## Al$_{4}$Zn$_{3}$Cd$_{3}$Te$_{6}$S$_{6}$ in P$\bar{1}$
ML-HSEsol results
remark: without LO-TO splitting
maximum zone-center phonon frequency (no LO-TO splitting): 468 cm-1

## PbI$_{2}$(0001) [P6$_{3}$mc] [4H polytype] on a KBr(100) [Fm$\bar{3}$m] substrate
ML-r²SCAN+rVV10 with HSE06 band edges results
valence band offset ΔE$_{v}$ (positive if lower in KBr): 0.16 eV